Hf1 S6 Ti1(010) surface (#2) was studied in ML-r2SCAN+rVV10, where its ionization potential (IP) equals 5.72 eV.

caesium cadmium bromide(110) surface (#62) was studied in ML-r²SCAN, where its ionization potential (IP) equals 6.39 eV.